Surrogate-model predictions for known or invented materials:

formula & space group & case & method & surface energy [J m-2] \\
\hline
N7 Sc4 Ti4 & #139 & (001) surface & ML-r²SCAN & 1.3 \\
V3Se3Br & P3m1 & (11-20) surface & ML-r2SCAN+D4 & 0.9 \\
Cr1 O40 Pb8 Tl15 & #8 & (31$\bar{3}$) surface & ML-r²SCAN & 0.7 \\
Cu3 Mo1 Pb1 & #12 & (101) surface & ML-r2SCAN+rVV10 & 1.3 \\
Ti4W & I4/m & (110) surface & ML-r2SCAN+rVV10 & 2.4 \\
Pr7Nb8VO32 & C2 & (131) surface & ML-r²SCAN & 1.0 \\
Ti12Al3InGa3Fe3Au2 & Cmcm & (001) surface & ML-r²SCAN & 1.8 \\
ErZnLa & P63mc & (0001) surface & ML-GGA-PBEsol & 1.1 \\
Ag1 Mg1 Na3 O6 Te1 & #5 & (010) surface & ML-r²SCAN & 0.9 \\
C1 Pt2 Sc6 & #14 & (001) surface & ML-r²SCAN & 1.5 \\
Bi1 Dy2 La1 S6 & #14 & (10$\bar{1}$) surface & ML-r2SCAN+rVV10 & 0.8 \\
Ca1 Mg2 Pt3 & #191 & (10$\bar{1}$1) surface & ML-GGA-PBEsol & 1.4 \\
Al1 Be3 N7 Ti4 & #3 & (100) surface & ML-r²SCAN & 1.7 \\
Ce1 Hf6 Ti1 & #187 & (21$\bar{3}$1) surface & ML-r²SCAN & 1.8 \\
Ba4 Co1 Fe1 N4 & #11 & (001) surface & ML-r²SCAN & 0.5 \\
Bi1 O8 Pt3 & #186 & (10$\bar{1}$0) surface & ML-r2SCAN+rVV10 & 1.2 \\